Estimated by a model fitted to DFT

At the estimated r2SCAN+rVV10 level, C2/m In2Si2O7(010) on P-3m1 BaMg2Bi2(0001) shows an ideal work of separation (W$_{sep}$) of 2.1 J m⁻².
At the estimated r2SCAN+rVV10 level, tetragonal InGaP$_{2}$ (112) [zincblende (110)] with an orthorhombic P (010) overlayer shows an ideal work of separation (W$_{sep}$) of 0.3 J m⁻².
According to estimated r2SCAN+rVV10, orthorhombic CoGe$_{2}$ (110) with an orthorhombic LaRh (001) overlayer has an ideal work of separation (W$_{sep}$) of 2.8 J m⁻².
According to estimated r2SCAN+rVV10, orthorhombic Bi$_{2}$TeO$_{5}$ (100) with a hexagonal Zr$_{2}$InN (0001) overlayer (remark: this method failed a lab check: work of separation) has an ideal work of separation (W$_{sep}$) of 4.2 J m⁻².
At the estimated r2SCAN+rVV10 level, orthorhombic PdF$_{4}$ (010) with an orthorhombic Mg$_{2}$PN$_{3}$ (100) overlayer shows an ideal work of separation (W$_{sep}$) of 3 J m⁻².
At the estimated r2SCAN+rVV10 level, Pnma Ru2Si(001) on Fd-3m ZrW2(110) shows an ideal work of separation (W$_{sep}$) of 5.7 J m⁻².
According to estimated r2SCAN+rVV10, tetragonal MoO$_{2}$ (100) with a cubic HfMo$_{2}$ (110) overlayer has an ideal work of separation (W$_{sep}$) of 3.6 J m⁻².
At the estimated r2SCAN+rVV10 level, tetragonal Nb$_{3}$B$_{2}$ (100) with a trigonal Ni$_{2}$In$_{3}$ (01-11) overlayer shows an ideal work of separation (W$_{sep}$) of 3.6 J m⁻².